Neural-network predictions for real and hypothetical materials (not calculations).

When the ZrBi/c-BN(001) metal-semiconductor junction is calculated with ML-r2SCAN with HSE06 band edges (remark: this method failed a lab check), the electron barrier is 3.05 eV.
When the Ni/β-Ga2O3(-201) metal-semiconductor junction is calculated with ML-r2SCAN with HSE06 band edges (remark: this method failed a lab check), the electron barrier is 0.78 eV.
When the NbO/diamond(001) metal-semiconductor junction is calculated with ML-r2SCAN with HSE06 band edges (remark: this method failed a lab check), the electron barrier is 4.08 eV.
When the Zr2Rh/AlGaN2(000-1) metal-semiconductor junction is calculated with ML-r2SCAN with HSE06 band edges (remark: this method failed a lab check), the electron barrier is 1.60 eV.
When YGa2 on 3C-SiC(110) is calculated with ML-r2SCAN with HSE06 band edges (remark: this method failed a lab check), the electron barrier is 0.73 eV.
We ran ML-r2SCAN with HSE06 band edges on Ni2B on InGaP2(001) (remark: this method failed a lab check) and found that its electron barrier is 0.88 eV.
We ran ML-r2SCAN with HSE06 band edges on the HfSi/O-terminated diamond(110) metal-semiconductor junction (remark: this method failed a lab check) and found that its electron barrier is 3.05 eV.
When WB2 on CdZnTe2(110) is calculated with ML-r2SCAN with HSE06 band edges (remark: this method failed a lab check), the electron barrier is 0.45 eV.